Surrogate-model predictions

## cuprite (red copper oxide), defect pair of Na at the Cu position and Zr at the Cu position
ML-HSE06 hybrid DFT results
E_bind for p-type limit, EF = Ev (> 0 is attractive): 0.24 eV

## germanium, defect pair of Si on a lattice site and an interstitial Mn atom
estimated HSE06 hybrid DFT results
E_bind for (Si_Ge-Mn_i) (q = +2) formed from Si_Ge (q = 0) + Mn_i (q = +2) (> 0 is attractive): 0.04 eV

## cubic diindium trioxide, defect pair of Be at the In position and N at the O position
surrogate HSE06 hybrid DFT results
E_bind for EF = Ev + Eg/2 (> 0 is attractive): 2.8 eV

## HfO2 in Pca21, La on Hf's site next to Te on O's site
surrogate HSE06 hybrid DFT results
E_bind for (La_Hf-Te_O) (q = +1) formed from La_Hf (q = -1) + Te_O (q = +2) (> 0 is attractive): 0.97 eV

## rutile germanium(IV) oxide in #136, defect pair of Ca at the Ge position and Zn at the Ge position
ML-HSE06 hybrid DFT results
E_bind for (Ca_Ge-Zn_Ge) (q = -3) formed from Ca_Ge (q = -1) + Zn_Ge (q = -2) (> 0 is attractive): -0.16 eV

## gallium(III) antimonide, defect pair of Be at the Ga position and Lu at the Ga position
estimated HSE06 hybrid DFT results
E_bind for n-type limit, EF = Ec (> 0 is attractive): 0.1 eV

## beta-gallium sesquioxide in #12, defect pair of C at the O position and Y at the Ga position
ML-estimated HSE06 hybrid DFT results
E_bind for (C_O-Y_Ga) (q = -2) formed from C_O (q = -2) + Y_Ga (q = 0) (> 0 is attractive): -0.6 eV

## elemental silicon, defect pair of Bi on a lattice site and Cl on a lattice site
estimated HSE06 hybrid DFT results
E_bind for neutral defects (> 0 is attractive): 1.62 eV

## calcium difluoride in #225, defect pair of Sc at the Ca position and an interstitial K atom
ML-predicted HSE06 hybrid DFT results
E_bind for neutral defects (> 0 is attractive): 1.7 eV

## wurtzite ZnO in P63mc, Lu on Zn's site next to interstitial Ni
surrogate HSE06 hybrid DFT results
E_bind for (Lu_Zn-Ni_i) (q = +1) formed from Lu_Zn (q = +1) + Ni_i (q = 0) (> 0 is attractive): 0.07 eV

## MgO in Fm-3m, interstitial K next to interstitial vanadium (V, which isn't a vacancy)
surrogate HSE06 hybrid DFT results
E_bind for (K_i-vanadium_i) (q = +3) formed from K_i (q = +1) + vanadium_i (q = +2) (> 0 is attractive): -0.64 eV

## sinoite (disilicon dinitride oxide), defect pair of Cd at the Si position and Te at the O position
ML-predicted HSE06 hybrid DFT results
E_bind for (Cd_Si-Te_O) (q = +2) formed from Cd_Si (q = 0) + Te_O (q = +2) (> 0 is attractive): 3.94 eV

## zinc-blende boron nitride, defect pair of Ti at the B position and an interstitial F atom
ML-predicted HSE06 hybrid DFT results
E_bind for (Ti_B-F_i) (q = 0) formed from Ti_B (q = +1) + F_i (q = -1) (> 0 is attractive): 2.01 eV

## ceria (CeO2) in Fm-3m, Ge on Ce's site next to a vacancy of Ce
ML-estimated HSE06 hybrid DFT results
E_bind for (Ge_Ce-V_Ce) (q = -1) formed from Ge_Ce (q = 0) + V_Ce (q = -1) (> 0 is attractive): 0.78 eV

## gallium mononitride, defect pair of an interstitial Be atom and an interstitial H atom
estimated HSE06 hybrid DFT results
E_bind for (Be_i-H_i) (q = +1) formed from Be_i (q = +2) + H_i (q = -1) (> 0 is attractive): 2.06 eV

## monoclinic zirconium(IV) oxide, defect pair of C at the Zr position and S at the O position
surrogate HSE06 hybrid DFT results
E_bind for (C_Zr-S_O) (q = -4) formed from C_Zr (q = -4) + S_O (q = 0) (> 0 is attractive): 1.89 eV

## beta-trisilicon tetranitride, defect pair of Ga at the Si position and Ta at the Si position
estimated HSE06 hybrid DFT results
E_bind for (Ga_Si-Ta_Si) (q = 0) formed from Ga_Si (q = -1) + Ta_Si (q = +1) (> 0 is attractive): 0.66 eV

## zinc-blende GaAs in F-43m, vacancy of As next to interstitial Li
ML-estimated HSE06 hybrid DFT results
E_bind for neutral defects (> 0 is attractive): 1.51 eV

## rhombohedral perovskite lanthanum aluminium oxide, defect pair of C at the La position and Ga at the La position
surrogate HSE06 hybrid DFT results
E_bind for n-type limit, EF = Ec (> 0 is attractive): 0.14 eV

## aluminium nitride, defect pair of As at the Al position and Sc at the Al position
ML-predicted HSE06 hybrid DFT results
E_bind for (As_Al-Sc_Al) (q = -2) formed from As_Al (q = -2) + Sc_Al (q = 0) (> 0 is attractive): 0.55 eV

## hexagonal lanthanum sesquioxide in #164, defect pair of an interstitial H atom and an interstitial vanadium atom
surrogate HSE06 hybrid DFT results
E_bind for n-type limit, EF = Ec (> 0 is attractive): 0.06 eV

## CuAu-I ordered InGaAs2 in #115, defect pair of Fe at the Ga position and Ta at the Ga position, an ordered alloy
estimated HSE06 hybrid DFT results
E_bind for (Fe_Ga-Ta_Ga) (q = +1) formed from Fe_Ga (q = -1) + Ta_Ga (q = +2) (> 0 is attractive): 0.62 eV

## rutile (titanium(IV) oxide), defect pair of C at the O position and an interstitial N atom
ML-estimated HSE06 hybrid DFT results
E_bind for (C_O-N_i) (q = +7) formed from C_O (q = +6) + N_i (q = +1) (> 0 is attractive): 0.46 eV

## tungstenite (tungsten(IV) sulfide) in #194, defect pair of Mn at the W position and Mo at the W position
ML-predicted HSE06 hybrid DFT results
E_bind for (Mn_W-Mo_W) (q = 0) formed from Mn_W (q = 0) + Mo_W (q = 0) (> 0 is attractive): -0.1 eV